In3Zr2Sc3 (space group Immm) by ML-DFT-r2SCAN → interband ε2 (5 eV) 8.4
SbB2O3F3 (space group P1) by ML-r²SCAN+rVV10 → distance to the next valence band 1.07 eV
InZnTiLa2 (space group P4/mmm) by ML-DFT-r2SCAN → permittivity at 633 nm (ε1) -3
RhIr7Ni8Ga8Ba8 (space group Pmm2) by ML-DFT-r2SCAN → interband ε2 (5 eV) 5.1
PtPrSb (space group P6_3mc) by ML-DFT-r2SCAN → daylight through a 10 nm film 30 %
Al0.625Ga0.375As/In0.5625Ga0.4375As on InP(001) by ML-HSE06 + spin-orbit coupling → estimated first layer's gap 1.5 eV
BaCr2Te4 (space group Pmmn), at 300 K by ML-r²SCAN+U → median lifetime (heat carriers) 15 ps
CuTiZr4 (space group P4/mmm) by ML-DFT-r2SCAN → absorption of a small sphere in water (700 to 1350 nm) 4.1 μm²/μm³
VAsRuI3 (space group Imm2) by ML-DFT-r2SCAN → longitudinal sound speed 2.9 km/s
Ti3ScC2Se2 (space group P3m1) by ML-DFT-r2SCAN → resistivity times mean free path 22 ×10⁻¹⁶ Ω m²
Nb3Si8NiRh8 (space group P63/mmc) by ML-DFT-r2SCAN → volume 14 Å³/atom
Ag2Al3BeBTe8 (space group I-4) by ML-r²SCAN shifted to the HSE06 gap → direct absorption at 589 nm 0 per μm